* BaZnSe2 (space group No. 29), temp. 300 K: ML-r2SCAN meta-GGA thermal diffusivity of the lattice 0.64 mm²/s
* Cs8SiSb4 (space group No. 227), temp. 300 K: ML-r2SCAN+rVV10 thermal diffusivity of the lattice 0.47 mm²/s
* As15RuPb3O45 (space group P-1), at 300 K: ML-r2SCAN meta-GGA thermal diffusivity of the lattice 0.69 mm²/s
* CaFe2(Ta2O7)2 (space group No. 2), temp. 300 K: ML-r2SCAN+U thermal diffusivity of the lattice 1.12 mm²/s
* BiNiTaO6 (space group No. 102), temp. 300 K: ML-r2SCAN+U thermal diffusivity of the lattice 2.94 mm²/s
* LaHgSbS (space group No. 166), temp. 300 K: ML-r2SCAN+rVV10 thermal diffusivity of the lattice 0.93 mm²/s
* Ta2Fe3AlSb (space group R3m), at 300 K: ML-r2SCAN+rVV10 thermal diffusivity of the lattice 5.8 mm²/s
* Bi2NiSiS6 (space group P1), at 300 K: ML-r2SCAN meta-GGA thermal diffusivity of the lattice 0.68 mm²/s
* AgTeSbO6 (space group No. 163), temp. 300 K: ML-r2SCAN meta-GGA thermal diffusivity of the lattice 1.82 mm²/s
* KCoCl3 (space group No. 194), temp. 300 K: ML-r2SCAN+U+rVV10 thermal diffusivity of the lattice 0.72 mm²/s
* SrLa2O4 (space group No. 156), temp. 300 K: ML-r2SCAN meta-GGA thermal diffusivity of the lattice 1.26 mm²/s
* lithium hexafluorosilicate (space group No. 136), temp. 300 K: ML-r2SCAN meta-GGA thermal diffusivity of the lattice 1.34 mm²/s
* ZnIn2Ga4S10 (space group P-42m), at 300 K: ML-r2SCAN+rVV10 thermal diffusivity of the lattice 3.77 mm²/s
* niobium oxynitride (space group No. 109), temp. 300 K: ML-r2SCAN meta-GGA thermal diffusivity of the lattice 4.3 mm²/s
* scandium hydroxide (space group No. 19), temp. 300 K: ML-r2SCAN meta-GGA thermal diffusivity of the lattice 1.76 mm²/s
* Na5LaO6 (space group No. 12), temp. 300 K: ML-r2SCAN meta-GGA thermal diffusivity of the lattice 0.75 mm²/s
* ZnAu2SiSe4 (space group No. 23), temp. 300 K: ML-r2SCAN+rVV10 thermal diffusivity of the lattice 1.04 mm²/s
* RbMgBSe2 (space group No. 67), temp. 300 K: ML-r2SCAN+rVV10 thermal diffusivity of the lattice 0.73 mm²/s
* calcium ferrite-type strontium indate, temp. 300 K: ML-r2SCAN meta-GGA thermal diffusivity of the lattice 2.64 mm²/s
* CuZn2AlS4 (space group No. 121), temp. 300 K: ML-r2SCAN meta-GGA thermal diffusivity of the lattice 6.1 mm²/s
* AlSiSe3 (space group No. 162), temp. 300 K: ML-r2SCAN+rVV10 thermal diffusivity of the lattice 4.8 mm²/s
* GeTa2O6 (space group No. 9), temp. 300 K: ML-r2SCAN meta-GGA thermal diffusivity of the lattice 2.19 mm²/s
* Ca3Zn2O10 (space group No. 87), temp. 300 K: ML-r2SCAN meta-GGA thermal diffusivity of the lattice 1.26 mm²/s
* Cs2RbH3 (space group No. 139), temp. 300 K: ML-r2SCAN meta-GGA thermal diffusivity of the lattice 1.19 mm²/s
* Tl2Ge2Se5 (space group C2/c), at 300 K: ML-r2SCAN+rVV10 thermal diffusivity of the lattice 0.280 mm²/s
* Mn3FePdO6 (space group R-3c), at 300 K: ML-r2SCAN+U thermal diffusivity of the lattice 2.87 mm²/s
* potassium persulfate (space group No. 2), temp. 300 K: ML-r2SCAN meta-GGA thermal diffusivity of the lattice 0.46 mm²/s
* MgHgSi2P4 (space group I-4), at 300 K: ML-r2SCAN+rVV10 thermal diffusivity of the lattice 3.88 mm²/s
* KCr3S5 (space group No. 12), temp. 300 K: ML-r2SCAN meta-GGA thermal diffusivity of the lattice 3.07 mm²/s
* CrGe2Sb2SO10 (space group No. 15), temp. 300 K: ML-r2SCAN+U thermal diffusivity of the lattice 1.38 mm²/s
* Ca2W3O8 (space group No. 186), temp. 300 K: ML-r2SCAN+U thermal diffusivity of the lattice 3.10 mm²/s
* CsTh2As3 (space group No. 146), temp. 300 K: ML-r2SCAN+rVV10 thermal diffusivity of the lattice 1.98 mm²/s